Surrogate-model predictions

{"compound": "HfO2", "space_group": "Pca21", "system": "complex of Mn at a Hf site and substitutional N on the O sublattice", "method": "ML-estimated HSE06", "binding energy (positive if they attract) (Mn_Hf(0) + N_O(+2) → Mn_Hf–N_O(+2)) [eV]": 1.57}